Surrogate-model predictions for possibly hypothetical materials (not simulated directly):

- AgTi3Te6 (R-3): ML-r2SCAN 33 component of the elastic stiffness tensor in Voigt notation 52 GPa
- Mn4Ta2O9 (R32): ML-r²SCAN+U 33 component of the elastic stiffness tensor in Voigt notation 222 GPa
- Mn3Ge2S2 (R-3m): ML-r2SCAN 33 component of the elastic stiffness tensor in Voigt notation 113 GPa
- ordered CdSiAs0.5P1.5 (C2): ML-r2SCAN 33 component of the elastic stiffness tensor in Voigt notation 120 GPa